Cs and K on each other's sites in CsK2 (Fd-3m) (charge: 0) was studied in ML-r²SCAN, where its formation energy of a pair of neighbouring anti-site defects equals 0.12 eV.
V and Zr on each other's sites in Zr3V3N (Fd-3m) (charge: 0) was studied in ML-r²SCAN, where its formation energy of a pair of neighbouring anti-site defects equals 1.45 eV.
The silver–selenium anti-site defect pair in Sn9AgSc12Se (Pm, no. 6) (charge: 0) was studied in ML-r²SCAN, where its formation energy of a pair of neighbouring anti-site defects equals 0.99 eV.
Within ML-r²SCAN, Mn and Ru on each other's sites in MnRu7 (P-6m2) (charge: 0) is found to have a formation energy of a pair of neighbouring anti-site defects of -0.04 eV.
Within ML-r²SCAN, the neodymium–antimony anti-site defect pair in Ir4NdSb12 (Im-3, no. 204) (charge: 0) is found to have a formation energy of a pair of neighbouring anti-site defects of 2.67 eV.
The chromium–oxygen anti-site defect pair in CrNa2O3 (Cc, no. 9) (charge: 0) was studied in ML-r²SCAN, where its formation energy of a pair of neighbouring anti-site defects equals 8.74 eV.
Ti and Cd on each other's sites in CdTiO3 (Pnma) (charge: 0) was studied in ML-r²SCAN, where its formation energy of a pair of neighbouring anti-site defects equals 1.66 eV.
The manganese–magnesium anti-site defect pair in MgMn2Ta2O8 (P1, no. 1) (charge: 0) was studied in ML-r²SCAN+U, where its formation energy of a pair of neighbouring anti-site defects equals 0.17 eV.
Within ML-r²SCAN, the selenium–silver anti-site defect pair in SnAg2SeS2 (Cmc21, no. 36) (charge: 0) is found to have a formation energy of a pair of neighbouring anti-site defects of 1.64 eV.
The arsenic–bismuth anti-site defect pair in Bi2SbAs3 (Pmmn, no. 59) (charge: 0) was studied in ML-r²SCAN+rVV10, where its formation energy of a pair of neighbouring anti-site defects equals 0.14 eV.
The titanium–yttrium anti-site defect pair in Ti3YN4 (Pm-3m, no. 221) (charge: 0) was studied in ML-r²SCAN, where its formation energy of a pair of neighbouring anti-site defects equals -0.78 eV.
The manganese–yttrium anti-site defect pair in Mn2YBaO5 (P4/nmm, no. 129) (charge: 0) was studied in ML-r²SCAN+U, where its formation energy of a pair of neighbouring anti-site defects equals 2.16 eV.
The neptunium–oxygen anti-site defect pair in NpPtBaO6 (P312, no. 149) (charge: 0) was studied in ML-r²SCAN, where its formation energy of a pair of neighbouring anti-site defects equals 8.77 eV.
Within ML-r²SCAN, the copper–niobium anti-site defect pair in CuNbGe (P4/nmm, no. 129) (charge: 0) is found to have a formation energy of a pair of neighbouring anti-site defects of 2.70 eV.
Within ML-r²SCAN, the lithium–tantalum anti-site defect pair in TaLiO3 (R3c, no. 161) (charge: 0) is found to have a formation energy of a pair of neighbouring anti-site defects of 2.16 eV.
The yttrium–magnesium anti-site defect pair in spinel MgY2Se4 (charge: 0) was studied in ML-r²SCAN+rVV10, where its formation energy of a pair of neighbouring anti-site defects equals 1.41 eV.